Estimated by a model fitted to DFT

Compound & Symmetry & Case & Method & Binding energy (positive if they attract) (F_As(0) + In_B(0) → F_As–In_B(0)) [eV] \\
\hline
cubic BAs & F-43m & F on As's site next to In on B's site & ML-estimated HSE06 & 1.78 \\